Surrogate-model predictions

Fluorine in an interstitial position complexed with substitutional manganese on the carbon site in 3C-SiC (F-43m) was studied in ML-hybrid DFT (HSE06), where its association energy for Mn(C)^•• + F(i)′ → (Mn(C)–F(i))^• (> 0 is attractive) equals 1.9 eV.
Within ML-estimated hybrid DFT (HSE06), S on Si's site next to interstitial Mn in diamond cubic Si (Fd-3m) (remark: shallow levels aren't counted) is found to have an E(+/0) - E_VBM of 1.03 eV.
Substitutional nitrogen on the oxygen site complexed with substitutional lanthanum on the hafnium site in hafnon (HfSiO4) was studied in ML-hybrid DFT (HSE06) (remark: shallow levels aren't counted), where its E(+/0) - E_VBM equals 1.53 eV.
Phosphorus interstitial migration in SiO2 (P3_221) (α-quartz, charge state +5) was studied in estimated DFT (r2SCAN), where its migration barrier equals 1.89 eV.
Within ML-hybrid DFT (HSE06), manganese in an interstitial position complexed with substitutional lithium on the gallium site in GaN is found to have an association energy for Li(Ga)′′ + Mn(i)^• → (Li(Ga)–Mn(i))′ (> 0 is attractive) of 2.27 eV.
Within ML-estimated hybrid DFT (HSE06), a vacancy on the silicon sublattice complexed with a vacancy on the nitrogen sublattice in beta-Si3N4 (P6_3/m) is found to have an association energy for V(N)′ + V(Si)′′ → (V(N)–V(Si))′′′ (> 0 is attractive) of 4.66 eV.
Within ML-predicted DFT (r2SCAN), chromium interstitial migration in Al2O3 (C2/m) (θ-phase, charge state +1) is found to have a migration barrier of 0.43 eV.
Substitutional scandium on the boron site complexed with substitutional lithium on the boron site in cubic BAs was studied in ML-hybrid DFT (HSE06), where its association energy for Li(B)^× + Sc(B)^× → (Li(B)–Sc(B))^× (> 0 is attractive) equals 0.5 eV.
Manganese in an interstitial position complexed with a vacancy on the indium sublattice in InP was studied in ML-hybrid DFT (HSE06), where its association energy for V(In)^× + Mn(i)^• → (V(In)–Mn(i))^• (> 0 is attractive) equals 2.01 eV.
Sn on B's site next to interstitial Mn in h-BN (P63/mmc) was studied in ML-hybrid DFT (HSE06) (remark: shallow levels aren't counted), where its E_CBM - E(0/−) equals 0.5 eV.
Within ML-hybrid DFT (HSE06), manganese in an interstitial position complexed with substitutional sodium on the zinc site in InGaZnO4 (P2/m) (atomically ordered alloy) is found to have an association energy for Fermi level at the valence band maximum (> 0 is attractive) of 1.43 eV.
A vacancy on the zirconium sublattice complexed with substitutional calcium on the zirconium site in HfZrO4 (Pc) (atomically ordered alloy) was studied in ML-hybrid DFT (HSE06), where its association energy for Ca(Zr)^× + V(Zr)^× → (Ca(Zr)–V(Zr))^× (> 0 is attractive) equals 1.37 eV.